- C14H32CdN10O16 (space group P-1): ML-r2SCAN+rVV10 shifted to the HSE06 gap direct absorption onset at α = 1 μm⁻¹ 4.31 eV
- Na2Lu2NpSe6 (space group C2/m): ML-r2SCAN+rVV10 shifted to the HSE06 gap direct absorption onset at α = 1 μm⁻¹ 2.69 eV
- Rb3Li2PtF9 (space group P-3m1): ML-r2SCAN shifted to the HSE06 gap direct absorption onset at α = 1 μm⁻¹ 5.09 eV
- Ba9Cd2Zn4O14 (space group C2/m): ML-r2SCAN shifted to the HSE06 gap direct absorption onset at α = 1 μm⁻¹ 2.31 eV
- ordered Rb0.5Cs0.5TlI2 (space group P2/m): ML-r2SCAN+rVV10 shifted to the HSE06 gap direct absorption onset at α = 1 μm⁻¹ 3.94 eV
- K2Ag3AsPbCl10 (space group P-31c): ML-r2SCAN+rVV10 shifted to the HSE06 gap direct absorption onset at α = 1 μm⁻¹ 3.85 eV
- InI2Cl (space group Cmcm): ML-r2SCAN+rVV10 shifted to the HSE06 gap direct absorption onset at α = 1 μm⁻¹ 2.88 eV
- Tl2PrAcSe4 (space group P2/m): ML-r2SCAN+rVV10 shifted to the HSE06 gap direct absorption onset at α = 1 μm⁻¹ 2.77 eV
- Fr2Rb2BaCoF12 (space group P4/mmm): ML-r2SCAN shifted to the HSE06 gap direct absorption onset at α = 1 μm⁻¹ 2.05 eV
- Li2PaSbO6 (space group R-3): ML-r2SCAN shifted to the HSE06 gap direct absorption onset at α = 1 μm⁻¹ 5.36 eV
- Sr2MnGeO6 (space group I4/m): ML-r2SCAN+U shifted to the HSE06 gap direct absorption onset at α = 1 μm⁻¹ 2.47 eV
- CsAtBr2 (space group R-3m): ML-r2SCAN shifted to the HSE06 gap with spin–orbit coupling direct absorption onset at α = 1 μm⁻¹ 2.84 eV
- ordered Sn0.75Ge0.25Te0.25S0.75 (space group R3m): ML-r2SCAN+rVV10 shifted to the HSE06 gap direct absorption onset at α = 1 μm⁻¹ 0.87 eV
- Nb3SISe3Cl3 (space group P3m1): ML-r2SCAN+rVV10 shifted to the HSE06 gap direct absorption onset at α = 1 μm⁻¹ 1.23 eV
- ordered LiTe0.5Se0.3S0.2N (space group Cc): ML-r2SCAN+rVV10 shifted to the HSE06 gap direct absorption onset at α = 1 μm⁻¹ 2.01 eV
- S14H8Cl2N4 (space group P21/c): ML-r2SCAN+rVV10 shifted to the HSE06 gap direct absorption onset at α = 1 μm⁻¹ 2.89 eV